Surrogate-model predictions

film of LiO(10-10) [P6_3/mmc] on LaOS(110) [Cmce] by ML-r2SCAN+rVV10 → ideal work of separation (W_sep) 1.1 J m⁻²
film of W(100) [Pm-3n] on WSi2(001) [I4/mmm] by ML-r2SCAN+rVV10 → ideal work of separation (W_sep) 5.1 J m⁻²
film of MoSi2(001) [I4/mmm] on MgCl2(0001) [P-3m1] by ML-r2SCAN+rVV10 (remark: this method failed a lab check: work of separation) → ideal work of separation (W_sep) 0.3 J m⁻²
film of Sr2Nb5O9(001) [P4/mmm] on SrHg(110) [Pm-3m] by ML-r2SCAN+rVV10 → ideal work of separation (W_sep) 1.1 J m⁻²
film of YbPd(110) [Pm-3m] on Al(111) [Fm-3m] by ML-r2SCAN+rVV10 → ideal work of separation (W_sep) 2.3 J m⁻²
film of LaSn3(110) [Pm-3m] on LaCd(111) [Pm-3m] by ML-r2SCAN+rVV10 → ideal work of separation (W_sep) 2.2 J m⁻²
film of Nb5Te4(110) [I4/m] on ZrS2(0001) [P-3m1] by ML-r2SCAN+rVV10 (remark: this method failed a lab check: work of separation) → ideal work of separation (W_sep) 0.4 J m⁻²
Fm-3m Co(111) on Pm-3m BaSnO3(110) by ML-r2SCAN+rVV10 (remark: this method failed a lab check: work of separation) → ideal work of separation (W_sep) 2.2 J m⁻²
film of Cu15Si4(110) [I-43d] on IrSb3(110) [Im-3] by ML-r2SCAN+rVV10 (remark: this method failed a lab check: work of separation) → ideal work of separation (W_sep) 2.5 J m⁻²
film of YSb(100) [Fm-3m] on Ba2PdF6(100) [Cmce] by ML-r2SCAN+rVV10 (remark: this method failed a lab check: work of separation) → ideal work of separation (W_sep) 1.6 J m⁻²
Nb(110) on MgTiO3(0001) (ilmenite structure) by ML-r2SCAN+rVV10 (remark: this method failed a lab check: a work of adhesion's change between two substrates) → separation work 1.7 J m⁻²
film of NaYS2(10-14) [R-3m] on SrTiN2(001) [P4/nmm] by ML-r2SCAN+rVV10 → ideal work of separation (W_sep) 1.3 J m⁻²
film of FeB(210) [Pnma] on CaSe(100) [Fm-3m] by ML-r2SCAN+rVV10 (remark: this method failed a lab check: work of separation) → ideal work of separation (W_sep) 1.1 J m⁻²
film of MnPt(001) [P4/mmm] on Rh(100) [Fm-3m] by ML-r2SCAN+rVV10 → ideal work of separation (W_sep) 5 J m⁻²
film of HoTe(100) [Fm-3m] on TiSi(001) [Pnma] by ML-r2SCAN+rVV10 → ideal work of separation (W_sep) 1.4 J m⁻²
zinc blende-type BN(110) with a Ba(110) overlayer by ML-r2SCAN+rVV10 (remark: this method failed its lab check) → separation work 1.3 J m⁻²